{"formula": "La2AgNpO7", "sg": "Imma", "xc": "ML-DFT (r2SCAN)", "phonon cutoff frequency [cm-1]": 715}